Neural-network predictions:

Cd(0001) bonded to rock salt-type VN(110)
functional: ML-r²SCAN+rVV10
remark: this method failed a lab check
work of separation: 1.64 J/m²

Al3Sc(111) bonded to S-terminated 211 MAX-type Ti2SC(0001)
functional: ML-r²SCAN+rVV10
remark: this method failed a lab check
work of separation: 1.92 J/m²

Al(111) bonded to anti-CdI2-type Ta2C(01−11)
functional: ML-r²SCAN+rVV10
remark: this method failed a lab check
work of separation: 3.03 J/m²

La(111) bonded to molybdite-type MoO3(100)
functional: ML-r²SCAN+rVV10
remark: this method failed a lab check
work of separation: 4.02 J/m²

Au(111) bonded to anti-CdI2-type Nb2C(01−11)
functional: ML-r²SCAN+rVV10
remark: this method failed a lab check
work of separation: 3.02 J/m²

K(110) bonded to B-terminated aluminium diboride-type AlB2(10−14)
functional: ML-r²SCAN+rVV10
remark: this method failed a lab check
work of separation: 1.18 J/m²

CuZn(110) bonded to monoclinic tungsten trioxide-type WO3(010)
functional: ML-r²SCAN+rVV10
remark: this method failed a lab check
work of separation: 0.67 J/m²

Rh(001) bonded to caesium chloride-type RuSi(110)
functional: ML-r²SCAN+rVV10
remark: this method failed a lab check
work of separation: 4.90 J/m²

Pd(001) bonded to Hf-terminated aluminium diboride-type HfB2(0001)
functional: ML-r²SCAN+rVV10
remark: this method failed a lab check
work of separation: 5.77 J/m²

Sr(001) bonded to ThH2-type Pt2Si(101)
functional: ML-r²SCAN+rVV10
remark: this method failed a lab check
work of separation: 2.36 J/m²

Ir(001) bonded to ZrO2-terminated cubic perovskite-type BaZrO3(001)
functional: ML-r²SCAN+rVV10
remark: this method failed a lab check
work of separation: 1.81 J/m²

Os(0001) bonded to V-terminated cubic perovskite-type SrVO3(001)
functional: ML-r²SCAN+rVV10
remark: this method failed a lab check
work of separation: 2.25 J/m²

Fe(110) on ZnTiO3(0001) (ilmenite structure)
functional: ML-r²SCAN+rVV10
remark: this method failed a lab check
work of separation: 1.46 J/m²

Bi(0001) on RuO2(101) (rutile structure)
functional: ML-r²SCAN+rVV10
remark: this method failed a lab check
work of separation: 0.76 J/m²

Ir(001) on MgF2(101) (rutile structure)
functional: ML-r²SCAN+rVV10
remark: this method failed a lab check
work of separation: 0.68 J/m²

RuAl(110) bonded to TiAl-terminated antiperovskite-type Ti3AlC(001)
functional: ML-r²SCAN+rVV10
remark: this method failed a lab check
work of separation: 3.86 J/m²

Cu(001) bonded to Si3N4(10−10) (β-silicon nitride type)
functional: ML-r²SCAN+rVV10
remark: this method failed a lab check
work of separation: 2.07 J/m²

Cr(110) on ZnO(11−20) (wurtzite structure)
functional: ML-r²SCAN+rVV10
remark: this method failed a lab check
work of separation: 2.37 J/m²

Ti(0001) bonded to S-terminated 211 MAX-type Ti2SC(0001)
functional: ML-r²SCAN+rVV10
remark: this method failed a lab check
work of separation: 4.04 J/m²

Os(0001) bonded to B-terminated aluminium diboride-type HfB2(0001)
functional: ML-r²SCAN+rVV10
remark: this method failed a lab check
work of separation: 5.27 J/m²

Zr(0001) bonded to rock salt-type LiCl(001)
functional: ML-r²SCAN+rVV10
remark: this method failed a lab check
work of separation: 0.55 J/m²

Rh(111) bonded to rock salt-type MgO(001)
functional: ML-r²SCAN+rVV10
remark: this method failed a lab check
work of separation: 0.99 J/m²

Fe(110) on C(001) (diamond structure)
functional: ML-r²SCAN+rVV10
remark: this method failed a lab check
work of separation: 4.12 J/m²

Pb(111) bonded to rock salt-type NaF(110)
functional: ML-r²SCAN+rVV10
remark: this method failed a lab check
work of separation: 0.34 J/m²

Sb(0001) bonded to rock salt-type VC(001)
functional: ML-r²SCAN+rVV10
remark: this method failed a lab check
work of separation: 0.61 J/m²

Cu(001) bonded to B-terminated aluminium diboride-type HfB2(0001)
functional: ML-r²SCAN+rVV10
remark: this method failed a lab check
work of separation: 4.21 J/m²

Ir(001) on SiC(110) (zinc blende structure)
functional: ML-r²SCAN+rVV10
remark: this method failed a lab check
work of separation: 4.56 J/m²

Sr(111) bonded to C(110) (diamond type)
functional: ML-r²SCAN+rVV10
remark: this method failed a lab check
work of separation: 2.83 J/m²

Y(0001) on ZnF2(110) (rutile structure)
functional: ML-r²SCAN+rVV10
remark: this method failed a lab check
work of separation: 2.81 J/m²

Sn(100) on IrO2(110) (rutile structure)
functional: ML-r²SCAN+rVV10
remark: this method failed a lab check
work of separation: 2.27 J/m²

Pt3Sn(111) bonded to TaN-terminated ε-Fe2N-type Ta2N(10−11)
functional: ML-r²SCAN+rVV10
remark: this method failed a lab check
work of separation: 2.98 J/m²

Ag(111) bonded to Ti-terminated aluminium diboride-type TiB2(0001)
functional: ML-r²SCAN+rVV10
remark: this method failed a lab check
work of separation: 3.38 J/m²